Properties predicted by machine learning for known or invented materials (not first-principles results)

When CeMg₃Sb₃ (space group Pnma) is calculated with ML-r2SCAN, the electronic permittivity by r2SCAN is 13.

We ran ML-r²SCAN+rVV10 on amorphous Ti₀.₇₉Bi₀.₁₄Ge₀.₀₇O₁.₉₃ (remark: a learned potential made the glass) and found that its density is 4.8 g/cm³.